Approximate values: calculated results with some random noise added.

This section concerns Sc on Hf's site next to Sr on Hf's site in monoclinic HfO2 (P21/c) (remark: the host may rearrange around Sc_Hf–Sr_Hf(0); the host may rearrange around Sr_Hf(0)), whose binding energy (positive if they attract) (between neutral defects) in approximate HSE is about 0.7 eV.
The binding energy (positive if they attract) (Fermi level at the valence band's top) obtained with approximate HSE for the F_O–H_i pair in θ-aluminium oxide (C2/m) is about -0.4 eV.
[approximate r2SCAN+rVV10] The work of separation for Pm-3m YPd3(110) on P63/mmc TiSe(10-10) is about 2.40 J/m².
If approximate r²SCAN is used for Al in place of Ge or Si at the interface of Ge on Si(001) (1.69×10¹⁴ per cm²), the resulting partition energy (inside Ge less inside Si) is -0.8 eV.
